Estimates from a network trained on simulations

Y5CoZn4 in P4/mmm | ML-r2SCAN+rVV10 | bulk modulus: 68 GPa